Machine-learning estimates, not calculations

compound, functional, remark, work of separation [J/m²]
P63/mmc NiSb(10-10) on P4/nmm NdOBr(001), surrogate r2SCAN+rVV10, this method failed a lab check: work of separation, 0.23